# Machine-learning estimates for possibly hypothetical materials

We ran ML-r2SCAN+rVV10 on a CuCl(110)/SrV2O6(001) stack, lattice match 2 (remark: this method failed a lab check) and found that its work of separation is 0.5 J/m2.